# Output of a DFT surrogate for real and hypothetical materials (not calculations)

Compound & Symmetry & Case & Theory & Remark & Result \\
\hline
Pd3Sn5O16 & Cmmm & - & ML-DD-r2SCANH with spin-orbit coupling & - & estimated E$_{gap}$ 2.63 eV \\
monolayer HfSe2 on Zr(0001) & - & - & ML-r2SCAN+rVV10 with HSE06 band edges & this method failed a lab check & E$_{c}$ − E$_{F}$ at the interface 0.23 eV \\
NbN$_{0.24}$O$_{2.14}$/ML WS$_{2}$ heterojunction & - & - & ML-r2SCAN with hybrid band edges & a learned potential made the glass; this method failed a lab check & conduction band discontinuity (Nb$_{1}$O$_{2.14}$N$_{0.24}$ minus WS$_{2}$) -0.19 eV \\
CaZn6Fe16Ni6O40 & P-1 & - & ML-r2SCAN+U and HSE06 & - & static relative permittivity 16.2 \\
amorphous SiO2/HfO2 with an oxide layer of 50% Be and 50% In & - & - & ML-DFT-r2SCAN & a learned potential made the glass; this method failed a lab check; the HfO2 is largely crystalline & threshold voltage shift ΔV$_{th}$ -0.038 V \\
tetragonal PdRuHf$_{2}$Sb$_{2}$ & I$\bar{4}$2d & - & ML-DFT-r2SCAN & - & shear modulus 66 GPa \\
orthorhombic ordered CaMg$_{1.5}$Zn$_{2.5}$O$_{5}$ & Pmc2$_{1}$ & (010) face, from the bulk band edges & ML-DFT-r2SCAN & - & ionization potential (IP) 5.81 eV \\
Fm-3m Ni(111) on Cmc21 Si2N2O(010) & - & - & ML-r2SCAN+rVV10 with HSE06 band edges & this method failed a lab check & E$_{c}$ − E$_{F}$ at the interface 4.20 eV \\
ScCu–AlN(10$\bar{1}$0) interface & - & - & ML-r2SCAN with HSE06 band edges & this method failed a lab check & E$_{c}$ − E$_{F}$ at the interface 2.48 eV \\
monoclinic AlAgTeS & Cc & point defect $\mathrm{W_{S}}$, at the defect's most favorable μ limit & ML-r2SCAN with HSE06 band edges & further charges may be stable & energy of defect formation with the Fermi level at the gap centre 4.53 eV \\
amorphous Se29Sc71 & - & - & ML-r2SCAN with HSE06's shift & a learned potential made the glass; this method failed a lab check & estimated band gap energy by the Tauc method 2.81 eV \\
tetragonal SnMnRb$_{2}$Te$_{4}$ & I$\bar{4}$2m & (110) face & ML-DFT-r2SCAN & - & ionization potential (IP) 3.34 eV \\
orthorhombic Y$_{3}$O$_{4}$Br & Cmcm & point defect $\mathrm{V_{O}}$ & ML-DD-RSH-CAM & further charges may be stable & E(+/0) - E$_{VBM}$ 5.24 eV \\
amorphous Sr40Zn29Sb20Zr11 oxide & - & - & ML-DFT-r2SCAN & a learned potential made the glass & static relative permittivity ε$_{r}$ 14.1 \\
orthorhombic WLa$_{2}$O$_{6}$ & P2$_{1}$2$_{1}$2$_{1}$ & point defect $\mathrm{Br_{O}}$, at the defect's most favorable μ limit & ML-r2SCAN with HSE06 band edges & further charges may be stable & energy of defect formation with the Fermi level at the gap centre 0.46 eV \\
triclinic Mo$_{4}$Cs$_{5}$AsO$_{16}$ & P$\bar{1}$ & point defect $\mathrm{N_{O}}$ & ML-DFT-HSE06 & further charges may be stable & E(+/0) - E$_{VBM}$ 1.41 eV \\
hexagonal Sr$_{7}$I$_{2}$F$_{12}$ & P$\bar{6}$ & - & ML-DFT-r2SCAN & - & r2SCAN electronic dielectric constant 2.70 \\
SrMgGa5Cu & P-6 & - & ML-DFT-r2SCAN & - & E$_{f}$ -0.27 eV atom⁻¹ \\
monoclinic Be$_{3}$TeSe$_{2}$ & Cc & - & ML-DFT-r2SCAN & - & r2SCAN electronic dielectric constant 6.10 \\
ZrIrSb & F-43m & Zr vacancy, in the growth that favours it most & ML-r2SCAN with HSE06 band edges & further charges may be stable & energy of defect formation with the Fermi level at the gap centre 2.23 eV \\
Mg3CdTe4 & P2/c & - & ML-r2SCAN+rVV10 & - & estimated E$_{gap}$ 0.93 eV \\
cubic MnBa$_{2}$TeO$_{6}$ & Fm$\bar{3}$m & - & ML-DFT-HSE06 & - & estimated E$_{gap}$ 2.42 eV \\
BeNiGa4O8 & P63mc & (11-20) surface & ML-r2SCAN+U & - & ionization potential (IP) 6.35 eV \\
monoclinic AlSrH$_{5}$ & P2$_{1}$/c & (011) face & ML-DFT-r2SCAN & - & E$_{surf}$ 0.48 J/m² \\
rhombohedral Ti$_{3}$LiN$_{4}$ & R$\bar{3}$m & - & ML-r2SCAN, quasi-harmonic to first order & - & r²SCAN orientation-averaged coefficient of linear thermal expansion at room temperature 11.9 10⁻⁶/K \\
Au(111)/BeO(11$\bar{2}$0) stack & - & - & ML-r2SCAN+rVV10 & this method failed a lab check & separation work 0.52 J/m² \\
rhombohedral Y$_{2}$Pd$_{5}$Mn$_{3}$ & R$\bar{3}$m & neutral point defect $\mathrm{V_{Mn}}$, under manganese-rich conditions & ML-DFT-r2SCAN & - & ΔE$_{f}$ 1.21 eV \\
Os(0001)/K-ended KMgF$_{3}$(001) stack & - & - & ML-r2SCAN+rVV10 with HSE06 band edges & - & E$_{c}$ − E$_{F}$ at the interface 6.05 eV \\
triclinic KV$_{2}$P$_{4}$O$_{14}$ & P$\bar{1}$ & - & ML-r2SCAN+U & - & estimated E$_{gap}$ 0.18 eV \\
tetragonal Al$_{2}$Pd$_{5}$Lu & I4/mmm & - & ML-DFT-r2SCAN & - & Drude plasma frequency 4.24 eV \\
tetragonal Zn$_{8}$Cu$_{4}$Sr & I4/mmm & - & ML-DFT-r2SCAN & - & estimated E$_{gap}$ 0.00 eV \\
monoclinic BeNaF$_{3}$ & C2/c & (110) face & ML-DFT-r2SCAN & - & E$_{surf}$ 0.43 J/m² \\